Predictions of a model fitted to DFT for known or invented materials.

Pm-3m NbO(110) on Pbam PbZrO3(001) / ML-r2SCAN+rVV10 with HSE06 band edges (remark: this method failed a lab check) / n-SBH: 0.2 eV
Na₂ZrTe₃ [C2/m, #12] / ML-DFT-HSE06 / optical permittivity ε_opt: 8
Ba2AgSbO6 [I4/m] / ML-DFT-r2SCAN / optical permittivity ε_opt: 7.1
InLuTe₃ [Cc, #9], tellurium-on-lutetium antisite / ML-DFT-HSE06 (remark: further charges may be stable) / charge-state transition level (0/-) referenced to the VBM: 0.6 eV
Mg2GaSbO6 [C2], (10-1) surface / ML-DFT-r2SCAN / ionization potential (IP): 6.6 eV
Zr2Pt2AlBi [P-3] / ML-DFT-r2SCAN / effective mass of holes: 1.4 m_0
BaAuSiAl₂ [P-6m2, #187] / ML-DFT-r2SCAN / plasma energy ħω_p: 4.1 eV
Tl₂As₄S₇ [P2₁/c, #14] / ML-r2SCAN+rVV10 / electron effective mass m*: 1.2 m_0
Ag2MgGeS4 [P-42m], (100) surface, from the bulk band edges / ML-r2SCAN+rVV10 / ionization potential (IP): 6.1 eV
Cu2ZnSnTe2Se2 [C2], neutral Te vacancy, Te-rich / ML-DFT-r2SCAN / defect formation enthalpy ΔHf: 1.7 eV
PtTe₂ contact to 1L-MoS₂ / ML-r2SCAN+rVV10 with HSE06 band edges (remark: this method failed a lab check) / n-SBH: 0.4 eV
Ba2CaP2 [Ibam], temperature: 300 / ML-r2SCAN+rVV10 / directionally averaged lattice thermal conductivity κl at 300 K for a monoisotopic composition (Peierls–Boltzmann equation, r2SCAN): 1.4 W/(m K)
monolayer ZrS3 on Ti2CCl2 / ML-r2SCAN+rVV10 / energy per unit area to separate the interface into unrelaxed slabs: 0.3 J m-2
W₃Rh [Pm-3n, #223], (210)-oriented surface / ML-DFT-r2SCAN / work function Φ: 4.6 eV
body-centered cubic columbium, dilute Sn solute / ML-DFT-r2SCAN / ΔH_sol (elemental solute reference): -0.8 eV
monoclinic HfSe₃(001) covered by hexagonal Co(0001) / ML-r2SCAN+rVV10 (remark: this method failed a lab check) / work of separation: 1.4 J m-2
CuPd₅S₈ [F-43m, #216], (311)-oriented surface / ML-DFT-r2SCAN / work function Φ: 5.5 eV
Ti10PdSb5 [I422] / ML-DFT-r2SCAN / formation energy per atom: -0.6 eV per atom
CsY(SeO₄)₂ [P-3, #147] / ML-DFT-r2SCAN / electron effective mass m*: 0.7 m_0
Ca₂Ir₄GeSi₃ [P-4m2, #115] / ML-DFT-r2SCAN / plasma energy ħω_p: 4.0 eV
Al₀.₄₁La₀.₃₉Hf₀.₂OxNy glass (N/(N+O) = 0.4) / ML-r2SCAN+rVV10 (remark: a learned potential made the glass) / Young's modulus E: 110 GPa
Sn₀.₅₇Zn₀.₂₂Hf₀.₁₄Ga₀.₀₇O₁.₇₄₅ glass / ML-r2SCAN+rVV10 (remark: a learned potential made the glass) / energy of formation: -2.0 eV per atom
NiGa₂₄B₇N₃₂ [P1, #1] / ML-DFT-r2SCAN / shear elastic modulus: 116 GPa
RbZrAsO₄ [P6₃/mmc, #194] / ML-DFT-r2SCAN / shear elastic modulus: 30 GPa